Estimated by a model fitted to DFT

| Formula | Symmetry | System | Theory | Migration barrier [eV] |
|---|---|---|---|---|
| wurtzite gallium mononitride | P6$_3$mc, no. 186 | Co diffusing interstitially, neutral charge state | ML-HSE06 | 0.65 |
| WS2 | P63/mmc | Ga migration by the interstitial mechanism, bulk 2H, charge -1 | estimated r2SCAN | 1.17 |
| α-quartz silicon(IV) oxide | P3$_2$21, no. 154 | H diffusing interstitially, 1- charge state | ML-predicted r2SCAN | 0.85 |
| diamond-cubic elemental silicon | Fd$\bar{3}$m, no. 227 | Ta diffusing interstitially, 1- charge state | ML-predicted r2SCAN | 2.22 |